Values estimated by a neural network for materials that may not exist (not simulated directly).

[ML-r2SCAN meta-GGA] barium hafnium selenide Ba3HfSe5 (space group P4/mbm, No. 127): ε(0) = 21.0
[ML-r2SCAN meta-GGA] barium beryllium nitride Ba2BeN2 (space group P4/nbm, No. 125): ε(0) = 25.6
[ML-r2SCAN meta-GGA] RbNa3P4O12·4H2O (space group Imm2): ε(0) = 5.12
[ML-r2SCAN+U+rVV10 and HSE06] cesium lithium chromium fluoride Cs2LiCr3F12 (space group R-3m, No. 166): ε(0) = 6.6